Be/O-terminated diamond(100) Schottky junction by ML-r2SCAN with HSE06 band edges (remark: this method failed a lab check) => n-type barrier height 2.65 eV
LaIr5/4H-SiC(000-1) Schottky junction by ML-r2SCAN with HSE06 band edges (remark: this method failed a lab check) => n-type barrier height 1.03 eV
PdSn3 on c-BN(001) by ML-r2SCAN with HSE06 band edges (remark: this method failed a lab check) => n-type barrier height 3.29 eV
Ti5Ge3/N-terminated diamond(100) Schottky junction by ML-r2SCAN with HSE06 band edges (remark: this method failed a lab check) => n-type barrier height 3.47 eV
Zr3Cu4Si2 on GaN(0001) by ML-r2SCAN with HSE06 band edges (remark: this method failed a lab check) => n-type barrier height 0.52 eV
NbPt2 on Si(110), with segregated Be by ML-r2SCAN with HSE06 band edges (remark: this method failed a lab check) => n-type barrier height 0.69 eV
CoPt/c-BN(110) Schottky junction by ML-r2SCAN with HSE06 band edges (remark: this method failed a lab check) => n-type barrier height 3.09 eV
RhBi/GaAs(110) Schottky junction by ML-r2SCAN with HSE06 band edges (remark: this method failed a lab check) => n-type barrier height 0.72 eV
YPb3/ZnTe(110) Schottky junction by ML-r2SCAN with HSE06 band edges (remark: this method failed a lab check) => n-type barrier height 0.93 eV
Hf3Rh5/AlGaN2(10-10) Schottky junction by ML-r2SCAN with HSE06 band edges (remark: this method failed a lab check) => n-type barrier height 1.77 eV
LaPd5/ZnO(0001) Schottky junction by ML-r2SCAN with HSE06 band edges (remark: this method failed a lab check) => n-type barrier height -0.60 eV
PtAl2 on Si(111) by ML-r2SCAN with HSE06 band edges (remark: this method failed a lab check) => n-type barrier height 0.74 eV